Machine-learning estimates, not calculations

α-Al2O3, tin in place of one aluminum atom beside a C_Al substitution / estimated HSE06 (remark: shallow levels aren't counted) / transition level above valence band (0/-2) 5.32 eV
4H-SiC, Pd on the C site paired with a vacancy on the C site / ML-estimated HSE06 (remark: shallow levels aren't counted) / +3/+2 level relative to the VBM 0.15 eV
monoclinic HfO2, Si on O's site next to interstitial N / ML-estimated HSE06 (remark: shallow levels aren't counted) / -3/-5 charge-state transition energy above the VBM 4.56 eV